Na2La2O4 (P21/c) by ML-r2SCAN -> electronic permittivity by r2SCAN 3.67